Predictions of a model fitted to DFT for materials that may not exist (not calculations).

With ML-r2SCAN with HSE06 band edges, we obtain for O incorporated on the As sublattice (OAs) in rhombohedral As₄CdGa₄S₃W (No. 160) (remark: further charges may be stable) a donor level (+/0) above Ev of 0.64 eV.